A fitted model's guesses (not first-principles results):

Compound & Theory & Remark & Estimated bandgap with tail states [eV] \\
\hline
amorphous Sr59Al41 oxynitride with 17% N & ML-DFT-HSE06 & a learned potential made the glass & 3.18 \\